Learned estimates of DFT results for possibly hypothetical materials.

[ML-DFT (r2SCAN)] TiW3O6 (R-3): isotropic average of the lattice thermal conductivity tensor at room temperature without isotopic disorder (phonon Boltzmann equation, r2SCAN meta-GGA) = 11.0 W/(m·K)